orthorhombic PuTeI (010) surface (Pmmn) by ML-r2SCAN+rVV10 -> surface energy per unit area 0.20 J/m^2
Na(110)/ZrO2(001) (tetragonal zirconia structure) by ML-r2SCAN+rVV10 with HSE06 band edges -> n-type Schottky barrier 0.57 eV
trigonal GdSc2Cu4Ni5Pt2 (11-21) surface (P3m1) by ML-DFT (r2SCAN) -> work function φ 4.06 eV
AlRe deposited on a-Al2O3, with 7 interfacial O atoms per nm² by ML-DFT (r2SCAN) (remark: a learned potential made the glass; this method failed a lab check) -> effective gate work function φm,eff 4.28 eV
orthorhombic KTlRe2O8 (potassium thallium rhenium oxide) (Pmn21) by ML-DFT (r2SCAN) -> isotopically pure average lattice thermal conductivity at 300 K (r2SCAN, BTE) 0.46 W/m-K
Zr/W-doped TiO2 glass (17 cation % Zr and 4 cation % W) by ML-r2SCAN with HSE06's shift (remark: a learned potential made the glass; this method failed a lab check) -> predicted E_Tauc 4.02 eV
tetragonal SnO2(100) on hexagonal BeO(10-10) by ML-r2SCAN+rVV10 with HSE06 band edges -> valence band offset Ev(SnO2) − Ev(BeO) -0.09 eV
Sr3AgCr3F20 (P63/m) by ML-hybrid DFT (HSE06) -> predicted band gap 1.34 eV
amorphous Nb91B9 at 3.189 g/cm³ by ML-r2SCAN+rVV10 (remark: a learned potential made the glass) -> per-atom formation energy 0.35 eV atom⁻¹
triclinic Rb6CeTcAs2P2O16 (P-1) by ML-r2SCAN+U+rVV10 -> conduction-band effective mass 26.3 mₑ
ZnSeTe (Te content 6.25%)/Al0.6875Ga0.3125As0.875P0.125 heterojunction (substrate: GaAs0.4375P0.5625(001)) by ML-HSE06 + spin-orbit coupling (remark: this method failed a lab check) -> conduction band offset Ec(Al0.6875Ga0.3125As0.875P0.125) − Ec(ZnSe0.9375Te0.0625) 0.03 eV
Rh(001)/KTaO3(110) (cubic perovskite structure) by ML-r2SCAN+rVV10 with HSE06 band edges -> n-type Schottky barrier 0.15 eV
C:H glass (50 at.% H, density 1.716 g/cm³) by ML-r2SCAN+rVV10 (remark: a learned potential made the glass) -> elastic modulus (E) 92 GPa
Ir(001) on Mo2B(101) (CuAl2 structure) by ML-r2SCAN+rVV10 (remark: this method failed a lab check) -> W_sep 5.75 J/m^2
cobalt-silicon-oxygen-hydrogen glass (22 at.% Co, 25 at.% Si, 14 at.% O and 39 at.% H, density 2.206 g/cm³) by ML-r2SCAN+rVV10 (remark: a learned potential made the glass) -> per-atom formation energy -0.47 eV atom⁻¹
tetragonal intermetallic V5Cr4Zn (P4/mmm) by ML-DFT (r2SCAN) -> E_f 0.04 eV atom⁻¹
monoclinic SrLaSiTaO4N2 (P21) by ML-hybrid DFT (HSE06) -> high-frequency relative permittivity 4.74
InGaP (In content 31.25%)/Zn0.25Cd0.1875Mg0.5625S heterojunction (substrate: GaP(110)) by ML-HSE06 + spin-orbit coupling (remark: this method failed a lab check) -> conduction band offset Ec(Zn0.25Cd0.1875Mg0.5625S) − Ec(In0.3125Ga0.6875P) 0.05 eV
P-62m TaN(11-20) on I-42m Cu2CdSnTe4(001) by ML-r2SCAN+rVV10 with HSE06 band edges (remark: this method failed a lab check) -> n-type Schottky barrier 0.45 eV
hexagonal BaZn(BO3)F (P-6), Ge_B center by ML-hybrid DFT (HSE06) (remark: further charges may be stable) -> transition level ε(0/-) measured from the VBM 3.32 eV
VGe2 contact on GaP(001) by ML-DFT (r2SCAN) -> interfacial energy per unit area (γ_int) 1.08 J/m^2
orthorhombic CsSi3As3 (Pbam), B_Si center by ML-hybrid DFT (HSE06) (remark: further charges may be stable) -> transition level ε(0/-) measured from the VBM 0.40 eV
orthorhombic Sc2Mo3O12 (scandium molybdate) (Pbcn) by ML-hybrid DFT (HSE06) -> ε(0) 8.6
CdGaAlSiAs4 (Pc), (210) surface by ML-DFT (r2SCAN) -> surface energy per unit area 0.64 J/m^2
tetragonal TcSb (technetium antimonide) (P4/nmm), (001) slab by ML-RPBE -> adsorption energy of OH calculated with the RPBE functional 0.66 eV
Sb/Si0.59375Ge0.28125Sn0.125 on GaAs(001) by ML-HSE06 + spin-orbit coupling (remark: this method failed a lab check) -> valence band offset Ev(Sb) − Ev(Si0.59375Ge0.28125Sn0.125) 0.65 eV
MgS (F-43m), Rh on Mg's site by ML-hybrid DFT (HSE06) (remark: further charges may be stable) -> transition level ε(0/-) measured from the VBM 3.13 eV
Os(0001)/SnO2(101) (rutile structure) by ML-r2SCAN+rVV10 with HSE06 band edges -> n-type Schottky barrier 0.25 eV
cubic Mg3NF3(100) grown on trigonal BaMg2Bi2(0001) by ML-r2SCAN+rVV10 (remark: this method failed a lab check) -> W_sep 0.84 J/m^2
KNaCu2TeS (Pmmn), Ni on Cu's site by an ML model of the study of a defect (r2SCAN, against HSE06's band edges) (remark: further charges may be stable) -> defect formation energy for a midgap Fermi level, minimized over the allowed atomic chemical potentials 0.76 eV
tetragonal BaSrZnTeO6 (P4/nmm) by ML-r2SCAN+rVV10 -> conduction-band effective mass 0.33 mₑ
tetragonal intermetallic Au4In3Ga (104) surface (P4/mmm) by ML-RPBE -> adsorption energy of OH calculated with the RPBE functional 0.11 eV